Within ML-HSE06 + SOC, the InGaP (In content 62.5%)–MgS0.3125Se0.5625Te0.125 heterointerface on In0.7Al0.3As(001) (remark: this method failed a lab check) is found to have a band offset CBM(MgS0.3125Se0.5625Te0.125) − CBM(In0.625Ga0.375P) of 0.77 eV. the In0.9375Al0.0625As0.1875P0.8125–In0.6875Al0.25Ga0.0625As0.9375Sb0.0625 heterointerface on CdSe(110) was studied in ML-HSE06 + SOC (remark: this method failed a lab check), where its band offset CBM(In0.6875Al0.25Ga0.0625As0.9375Sb0.0625) − CBM(In0.9375Al0.0625As0.1875P0.8125) equals -0.07 eV. Within ML-HSE06 + SOC, In0.5Al0.25Ga0.25As/ZnSe0.125Te0.875 on InAs(001) (remark: this method failed a lab check) is found to have a band offset CBM(ZnSe0.125Te0.875) − CBM(In0.5Al0.25Ga0.25As) of 1.04 eV. Within ML-HSE06 + SOC, the In0.1875Al0.0625Ga0.75As–GaP heterointerface on GaAs(001) (remark: this method failed a lab check) is found to have a band offset CBM(GaP) − CBM(In0.1875Al0.0625Ga0.75As) of 0.15 eV. Within ML-HSE06 + SOC, In0.125Ga0.875As/In0.375Al0.625As on GaAs(110) (remark: this method failed a lab check) is found to have a band offset CBM(In0.375Al0.625As) − CBM(In0.125Ga0.875As) of 0.23 eV. Within ML-HSE06 + SOC, the In0.375Ga0.625As0.8125Sb0.1875–AlP heterointerface on GaAs(001) (remark: this method failed a lab check) is found to have a band offset CBM(AlP) − CBM(In0.375Ga0.625As0.8125Sb0.1875) of -0.05 eV. the MgSSe (Se content 12.5%)–GaAsP (P content 93.75%) heterointerface on Si0.75Ge0.25(001) was studied in ML-HSE06 + SOC (remark: this method failed a lab check), where its band offset CBM(GaAs0.0625P0.9375) − CBM(MgS0.875Se0.125) equals -0.26 eV. Within ML-HSE06 + SOC, In0.5Al0.125Ga0.375As0.125Sb0.875/In0.875Al0.125As0.125Sb0.875 on In0.5Al0.125Ga0.375As0.125Sb0.875(001) (remark: this method failed a lab check) is found to have a band offset CBM(In0.875Al0.125As0.125Sb0.875) − CBM(In0.5Al0.125Ga0.375As0.125Sb0.875) of 0.00 eV. MgS0.375Se0.625/Zn0.6875Mg0.3125Se on Zn0.6875Mg0.3125Se(001) was studied in ML-HSE06 + SOC (remark: this method failed a lab check), where its band offset CBM(Zn0.6875Mg0.3125Se) − CBM(MgS0.375Se0.625) equals -0.39 eV. In0.3125Ga0.6875As0.125P0.875/In0.3125Al0.5Ga0.1875As0.625P0.375 on Zn0.625Cd0.375Se(001) was studied in ML-HSE06 + SOC (remark: this method failed a lab check), where its band offset CBM(In0.3125Al0.5Ga0.1875As0.625P0.375) − CBM(In0.3125Ga0.6875As0.125P0.875) equals 0.21 eV. Within ML-HSE06 + SOC, the Zn0.5625Mg0.4375S0.3125Se0.6875–AlAsSb (Sb content 18.75%) heterointerface on GaAs(001) (remark: this method failed a lab check) is found to have a band offset CBM(AlAs0.8125Sb0.1875) − CBM(Zn0.5625Mg0.4375S0.3125Se0.6875) of -0.02 eV. Within ML-HSE06 + SOC, the Ge–HgZnSe (Hg content 25%) heterointerface on Ge(110) (remark: this method failed a lab check) is found to have a band offset CBM(Hg0.25Zn0.75Se) − CBM(Ge) of -0.32 eV. the ZnMgSe (Zn content 50%)–Ge heterointerface on GaAs(001) was studied in ML-HSE06 + SOC (remark: this method failed a lab check), where its band offset CBM(Ge) − CBM(Zn0.5Mg0.5Se) equals -0.20 eV. the Ge–Si0.09375Ge0.875Sn0.03125 heterointerface on Ge(110) was studied in ML-HSE06 + SOC (remark: this method failed a lab check), where its band offset CBM(Si0.09375Ge0.875Sn0.03125) − CBM(Ge) equals -0.02 eV. Within ML-HSE06 + SOC, the InGaSb (In content 6.25%)–In0.125Ga0.875As0.375P0.625 heterointerface on GaAs0.375P0.625(001) (remark: this method failed a lab check) is found to have a band offset CBM(In0.125Ga0.875As0.375P0.625) − CBM(In0.0625Ga0.9375Sb) of 0.40 eV. Within ML-HSE06 + SOC, the In0.375Ga0.625As0.25Sb0.75–InAlAs (In content 68.75%) heterointerface on GaAs0.3125Sb0.6875(110) (remark: this method failed a lab check) is found to have a band offset CBM(In0.6875Al0.3125As) − CBM(In0.375Ga0.625As0.25Sb0.75) of -0.28 eV. Within ML-HSE06 + SOC, the In0.5Al0.5As0.875P0.125–In0.4375Al0.5625As0.875Sb0.125 heterointerface on InP(001) (remark: this method failed a lab check) is found to have a band offset CBM(In0.4375Al0.5625As0.875Sb0.125) − CBM(In0.5Al0.5As0.875P0.125) of 0.01 eV. Within ML-HSE06 + SOC, the HgCdTe (Hg content 62.5%)–CdTe heterointerface on MgTe(110) (remark: this method failed a lab check) is found to have a band offset CBM(CdTe) − CBM(Hg0.625Cd0.375Te) of 0.78 eV. Within ML-HSE06 + SOC, In0.25Al0.0625Ga0.6875As/Al0.0625Ga0.9375As0.125P0.875 on GaAs(001) (remark: this method failed a lab check) is found to have a band offset CBM(Al0.0625Ga0.9375As0.125P0.875) − CBM(In0.25Al0.0625Ga0.6875As) of 0.25 eV. the Hg0.625Zn0.375S0.8125Te0.1875–Al0.875Ga0.125As0.8125Sb0.1875 heterointerface on Si(001) was studied in ML-HSE06 + SOC (remark: this method failed a lab check), where its band offset CBM(Al0.875Ga0.125As0.8125Sb0.1875) − CBM(Hg0.625Zn0.375S0.8125Te0.1875) equals 0.88 eV. Within ML-HSE06 + SOC, the In0.25Al0.4375Ga0.3125Sb–In0.625Al0.125Ga0.25As heterointerface on InP(001) (remark: this method failed a lab check) is found to have a band offset CBM(In0.625Al0.125Ga0.25As) − CBM(In0.25Al0.4375Ga0.3125Sb) of -0.82 eV. Within ML-HSE06 + SOC, CdTe/Hg0.375Cd0.625S0.3125Te0.6875 on CdTe(001) (remark: this method failed a lab check) is found to have a band offset CBM(Hg0.375Cd0.625S0.3125Te0.6875) − CBM(CdTe) of -0.71 eV. the GaAsSb (Sb content 25%)–In0.8125Al0.1875As0.3125P0.6875 heterointerface on InAs(001) was studied in ML-HSE06 + SOC (remark: this method failed a lab check), where its band offset CBM(In0.8125Al0.1875As0.3125P0.6875) − CBM(GaAs0.75Sb0.25) equals 0.27 eV. the InAlP (In content 56.25%)–Ge heterointerface on GaAs(110) was studied in ML-HSE06 + SOC (remark: this method failed a lab check), where its band offset CBM(Ge) − CBM(In0.5625Al0.4375P) equals -0.15 eV.